| compound | method | remark | unrelaxed interfacial separation energy per unit area [J m⁻²] |
|---|---|---|---|
| Hf3Pd/a-Al2O3 stack | ML-r²SCAN | a learned potential made the glass | 3.47 |
| crystalline Pt3TiC4/a-HfO2 stack, interfacial oxygen 4.5 nm⁻² | ML-r²SCAN | a learned potential made the glass | 3.29 |
| largely disordered PtY/a-Al2O3 stack, interfacial oxygen 4.5 nm⁻² | ML-r²SCAN | a learned potential made the glass | 3.28 |
| crystalline NiWC2/a-HfSiO4 stack, interfacial oxygen 4.5 nm⁻² | ML-r²SCAN | a learned potential made the glass | 1.58 |
| Nb3Ti/a-HfO2 stack, interfacial oxygen 7 nm⁻² | ML-r²SCAN | a learned potential made the glass | 3.10 |
| BeTa/a-ZrO2 stack | ML-r²SCAN | a learned potential made the glass | 3.55 |
| largely disordered Bi/a-ZrO2 stack, interfacial oxygen 2 nm⁻² | ML-r²SCAN | a learned potential made the glass | 1.52 |
| Ru3V/a-ZrO2 stack | ML-r²SCAN | a learned potential made the glass | 2.50 |
| largely disordered AlTl on amorphous Al2O3 | ML-r²SCAN | a learned potential made the glass | 1.09 |
| crystalline W3LaN4/a-HfO2 stack | ML-r²SCAN | a learned potential made the glass | 1.98 |
| Mn/a-Al2O3 stack, interfacial oxygen 2 nm⁻² | ML-r²SCAN | a learned potential made the glass | 2.10 |
| Ti3Cu/a-Al2O3 stack | ML-r²SCAN | a learned potential made the glass | 3.44 |